These calculated values have been blurred a little, so none is exact.

The interface segregation energy with respect to a bulk-like site in GaAs that approximate HSE06 assigns to phosphorus occupying the arsenic site at the boundary between the In<sub>0.25</sub>Ga<sub>0.75</sub>As layer and the underlying GaAs(001) (sheet concentration of 1.56×10¹⁴ atoms/cm²) is 0.0 eV.
Here the interface segregation energy with respect to a bulk-like site in GaN for carbon occupying the nitrogen site at the boundary between the In<sub>0.25</sub>Ga<sub>0.75</sub>N layer and the underlying GaN(0001) (sheet concentration of 2.85×10¹⁴ atoms/cm²) is given by approximate HSE06 as about -0.2 eV.
The approximate r2SCAN number for the interface segregation energy with respect to a bulk-like site in In<sub>0.5</sub>Ga<sub>0.5</sub>As of selenium sitting on arsenic or phosphorus sites where the In<sub>0.5</sub>Ga<sub>0.5</sub>As layer meets the underlying InP(001) (sheet concentration of 0.72×10¹⁴ atoms/cm²) is -0.06 eV.
Within the approximate r2SCAN approximation, the ΔE<sub>seg</sub> (bulk Si → interface) for Pb substituting for Ge or Si at the Si<sub>0.75</sub>Ge<sub>0.25</sub>/Si(001) heterointerface (sheet concentration of 0.84×10¹⁴ atoms/cm²) (remark: the alloy is an ordered stand-in) takes the value -0.01 eV.
Modelling the Ge/Si(001) heterostructure with an interfacial Ge or Si atom replaced by Se (sheet concentration of 0.84×10¹⁴ atoms/cm²) with approximate r2SCAN, one finds that the ΔE<sub>seg</sub> (bulk Ge → interface) is -0.1 eV.
We consider the Ge/Si(111) heterostructure with an interfacial Ge or Si atom replaced by C (sheet concentration of 1.95×10¹⁴ atoms/cm²), for which the approximate HSE06 ΔE<sub>seg</sub> (bulk Ge → interface) is -0.3 eV.
The value we adopt for the approximate r2SCAN ΔE<sub>seg</sub> (bulk Ge → interface) of Sb in place of Ge or Si at the interface of Ge on Si0.25Ge0.75(001) (1.59×10¹⁴ per cm²) (remark: the alloy is an ordered stand-in) is -0.03 eV.
For a system consisting of P in place of As at the interface of AlAs on GaAs(001) (0.78×10¹⁴ per cm²), the approximate r2SCAN interface segregation energy with respect to a bulk-like site in AlAs is 0.04 eV.
In the approximate r2SCAN description of Al in place of Si at the interface of GaP on Si(001) (1.69×10¹⁴ per cm²), the ΔE<sub>seg</sub> (bulk Si → interface) is about -1.1 eV.
Approximate HSE06 predicts the ΔE<sub>seg</sub> (bulk Ge → interface) for Br as an interstitial at the interface of Ge on Si(110) (1.59×10¹⁴ per cm²) (remark: another sort of site lies lower) to be 0.00 eV.
Based on approximate r2SCAN, the interface segregation energy with respect to a bulk-like site in GaAs for N in place of As or P at the interface of In0.5Ga0.5P on GaAs(001) (0.78×10¹⁴ per cm²) is estimated at about -0.2 eV.
Estimated ΔE<sub>seg</sub> (bulk Si → interface) for Mg substituting for Ge or Si at the Si<sub>0.75</sub>Ge<sub>0.25</sub>/Si(001) heterointerface (sheet concentration of 1.69×10¹⁴ atoms/cm²) (remark: the alloy is an ordered stand-in) (approximate HSE06): about -0.4 eV.
For substitutional As on Ge or Si sites at the Ge/Si<sub>0.25</sub>Ge<sub>0.75</sub>(001) interface (sheet concentration of 0.79×10¹⁴ atoms/cm²) (remark: the alloy is an ordered stand-in), the interface segregation energy with respect to a bulk-like site in Si<sub>0.25</sub>Ge<sub>0.75</sub> expected from approximate r2SCAN is about 0.00 eV.
For the interface segregation energy with respect to a bulk-like site in GaN of cadmium sitting on aluminum or gallium sites where the AlN layer meets the underlying GaN(0001) (sheet concentration of 2.85×10¹⁴ atoms/cm²), approximate r2SCAN yields about -0.1 eV.
Entry for carbon sitting on arsenic or phosphorus sites where the In<sub>0.5</sub>Ga<sub>0.5</sub>As layer meets the underlying InP(001) (sheet concentration of 1.43×10¹⁴ atoms/cm²): approximate r2SCAN interface segregation energy with respect to a bulk-like site in InP = about -0.26 eV.
Within the approximate r2SCAN approximation, the interface segregation energy with respect to a bulk-like site in In<sub>0.5</sub>Ga<sub>0.5</sub>P for substitutional Sn on the Al, Ga or In site at the In<sub>0.5</sub>Al<sub>0.5</sub>P/In<sub>0.5</sub>Ga<sub>0.5</sub>P(001) heterointerface (sheet concentration of 1.55×10¹⁴ atoms/cm²) takes the value about 0.05 eV.
Entry for beryllium sitting on gallium or indium sites where the In<sub>0.5</sub>Ga<sub>0.5</sub>As layer meets the underlying InP(001) (sheet concentration of 1.43×10¹⁴ atoms/cm²): approximate r2SCAN interface segregation energy with respect to a bulk-like site in InP = about -0.2 eV.
